Formula; Symmetry; Case; Functional; Remark; Result
neodymium aluminate; Pm-3m, No. 221; (100) facet, from the bulk band edges; ML-HSE06; 4f levels left out; ionisation energy 5.60 eV
glassy Se-Sn-Sb (35 at.% Sn and 10 at.% Sb, balance Se); -; -; ML-r2SCAN+rVV10; a learned potential made the glass; energy of formation from the elements -0.27 eV/atom
ML h-BN in contact with Ru(11-20); -; -; ML-r2SCAN+rVV10 with HSE06 band edges; this method failed a lab check; Ec − EF at the interface 2.25 eV
Mo8ZnSn15; P4mm, No. 99; -; ML-r2SCAN; -; bulk modulus B 131 GPa
BaCaS2; P4/n, No. 85; -; ML-r2SCAN; -; hole effective mass mh* 1.46 m_e
Ta4ReAs4; I4/m, No. 87; -; ML-r2SCAN; -; predicted band-gap energy 0.00 eV
NbSnSbO6; C222_1, No. 20; -; ML-HSE06; -; formation energy per atom -1.90 eV/atom
Al-doped Pt at 600 K; -; -; ML-r2SCAN; -; intergranular segregation free energy -0.01 eV
SrSnxTi1−xO3 (x = 0.5)/LaxBi1−xScO3 (x = 0.5) interface, coherently strained to (001)-oriented PbHfO3; -; -; an ML model of a dielectric-dependent hybrid with spin–orbit coupling; this method failed a lab check; conduction band offset of La0.5Bi0.5ScO3 with respect to SrSn0.5Ti0.5O3 -0.14 eV
Be8Cd8Sn16SbP31; P1; (011) surface; ML-r2SCAN; -; E_surf 0.77 J/m^2
SrZn9Ga3; C2/m, No. 12; (10-1) facet; ML-r2SCAN; -; work function Φ 3.84 eV
Cu(111)/TiO2(001) (brookite structure); -; -; ML-r2SCAN+rVV10 with HSE06 band edges; -; Ec − EF at the interface 0.55 eV